Machine-learning estimates, not calculations

According to ML-estimated r2SCAN+rVV10, I4_1/amd WB (001) on top of P6/mmm VB2 (10-12) has a work of separation of 5.1 J/m².
According to ML-estimated r2SCAN+rVV10, Pm-3m YbIn (111) on top of F-43m AlSb (110) (remark: this method failed a lab check: work of separation) has a work of separation of 1.4 J/m².
At the ML-estimated r2SCAN+rVV10 level, Fd-3m Ge(100) on Fm-3m SrF2(110) shows a work of separation of 0.5 J/m².
According to ML-estimated r2SCAN+rVV10, Im-3m Ir3Ge7 (110) on top of F-43m TmNiSb (110) (remark: this method failed a lab check: work of separation) has a work of separation of 2.4 J/m².
At the ML-estimated r2SCAN+rVV10 level, R3m NiS (11-20) on top of I4/m Ti5Se4 (110) shows a work of separation of 1.1 J/m².
According to ML-estimated r2SCAN+rVV10, P-6m2 TaN (10-11) on top of P6_3/mmc Ti (0001) has a work of separation of 4.5 J/m².
At the ML-estimated r2SCAN+rVV10 level, Rh (001)/BaO-terminated BaTiO3 (001) (remark: this method failed a lab check: a work of adhesion's change between two substrates) shows a work of separation of 0.9 J/m².
At the ML-estimated r2SCAN+rVV10 level, Pm-3m VRh3 (111) on top of I4_1/amd TaBO4 (110) (remark: this method failed a lab check: work of separation) shows a work of separation of 2 J/m².